Within ML-r2SCAN meta-GGA, Au1 B1 Ni4 Pt1 (No. 123) is found to have a ρ_0λ product of 10.2 ×10⁻¹⁶ Ω m².
Au2 In1 Si1 Ti1 (No. 123) was studied in ML-r2SCAN meta-GGA, where its ρ_0λ product equals 17.5 ×10⁻¹⁶ Ω m².
Within ML-r2SCAN meta-GGA, Fe1 Ni1 Si2 (No. 123) is found to have a ρ_0λ product of 22.0 ×10⁻¹⁶ Ω m².
Nb6PdSi (Cmmm) was studied in ML-r2SCAN meta-GGA, where its ρ_0λ product equals 13.0 ×10⁻¹⁶ Ω m².
Au1 Fe3 Mn1 N11 Zr8 (No. 8) was studied in ML-r2SCAN meta-GGA, where its ρ_0λ product equals 43.5 ×10⁻¹⁶ Ω m².
Within ML-r2SCAN meta-GGA, Be1 Co1 Ga1 In4 Y1 (No. 160) is found to have a ρ_0λ product of 20.7 ×10⁻¹⁶ Ω m².
Se2Al (I4/mcm) was studied in ML-r2SCAN meta-GGA, where its ρ_0λ product equals 22.1 ×10⁻¹⁶ Ω m².
Within ML-r2SCAN meta-GGA, Au1 Se4 Zr2 (No. 2) is found to have a ρ_0λ product of 35.1 ×10⁻¹⁶ Ω m².
Mn1 Rh1 Y2 (No. 119) was studied in ML-r2SCAN meta-GGA, where its ρ_0λ product equals 26.4 ×10⁻¹⁶ Ω m².
Cu2 Hf1 Sc1 Sn2 (No. 156) was studied in ML-r2SCAN meta-GGA, where its ρ_0λ product equals 25.1 ×10⁻¹⁶ Ω m².
Within ML-r2SCAN meta-GGA, La1 O12 Sb4 Sn3 (No. 229) is found to have a ρ_0λ product of 49.3 ×10⁻¹⁶ Ω m².
Eu7PuGe3As21Rh8 (R3) was studied in ML-r2SCAN meta-GGA, where its ρ_0λ product equals 58.5 ×10⁻¹⁶ Ω m².